a-Sn0.11Si0.09Se0.8
functional: ML-r2SCAN+rVV10
remark: a learned potential made the glass
formation energy per atom: -0.15 eV per atom

lanthanum scandium nitride LaScN2 (space group R-3m), (21-34)-oriented surface
functional: ML-r2SCAN
surface energy σ: 0.83 J/m^2

a-SiO2/a-HfO2 (oxide layer: 75% Ac + 25% B)
functional: ML-r2SCAN
remark: a learned potential made the glass; this method failed a lab check; the HfO2 is largely crystalline
Vt shift: -0.541 V

iridium tantalum oxide IrTa2O7 (space group Pnma), (210)-oriented surface
functional: ML-r2SCAN+rVV10
workfunction: 6.11 eV